Estimates, from a fitted model

ML-estimated thermal conductivity [W/(m K)]
Ba$_{2}$PdSe$_{3}$F$_{2}$ [Pnma, #62]: 1.34
KTeBiO: 0.90
RbO$_{14}$: 1.29
Al0.91B0.09N: 14.9
K$_{2}$SeN$_{2}$: 1.38
MgTiW$_{2}$S$_{2}$F$_{14}$: 1.18
GdOSbSe$_{2}$: 1.49
Sm$_{2}$Ta$_{3}$N$_{7}$: 3.73